compound & symmetry & case & functional & result \\
\hline
CaGdTa$_3$TiO$_{12}$ & I-4 & Ca–Ti exchange defect, charge: 0 & ML-r2SCAN & energy cost of swapping two nearby atoms 2.50 eV \\
Mg2In2Se5 & R3m & - & ML-r²SCAN and r²SCAN+rVV10 & static ε$_r$ 11.1 \\